Crystal  Space group  Functional  Ionization energy [eV]
(100) TlBa₂₄Sb₆I₂₉ surface  #12  ML-r²SCAN  3.35
(112̄0) BaSnTe₂ surface  #166  ML-r²SCAN  4.25
(010) Ra₂BiInS₅ surface  #36  ML-r²SCAN  5.65
(0001) InGe₂S surface  #164  ML-r2SCAN+rVV10  5.33